## Y3TcO7 in C222_1, #20
ML-r2SCAN results
valence-band hole effective mass: 3.4 m0

## CsAg7S4 in P4/n
ML-r2SCAN results
electron band mass: 0.276 m0

## TbFe3B2 in P6/mmm, #191
ML-r2SCAN results
E_form: -0.22 eV per atom

## Na6TlIn2NiSb7 in P21/m
ML-r²SCAN+rVV10 results
predicted energy gap: 0.21 eV

## TiSnF6(1 0 0) in P2_13, #198
ML-r2SCAN results
ionization potential (IP): 8.18 eV

## K2MgH4 in I4/mmm, #139
ML-r²SCAN+rVV10 results
electron band mass: 0.56 m0

## RhAu2Bi4 in C2/m, #12
ML-r²SCAN+rVV10 results
shear modulus: 22.5 GPa

## Si0.33Al0.28B0.27Ca0.12O0.977N0.419 glass
ML-r²SCAN with HSE06's shift results
remark: a learned potential made the glass; this method failed a lab check
predicted optical gap E_opt from Tauc extrapolation: 5.39 eV

## CsPd2Cu4P2(2 0 1) in P4/mmm, #123
ML-r2SCAN results
vacuum work function: 3.66 eV

## Sr3CaTi4O12 in C2, #5
ML-r²SCAN+rVV10 results
valence-band hole effective mass: 2.25 m0

## La3HfBi5 in P-31m, #162
ML-r²SCAN+rVV10 results
shear modulus: 29.0 GPa

## CaTcBr6 in P2_1/m, #11
ML-r²SCAN+rVV10 results
electron band mass: 5.9 m0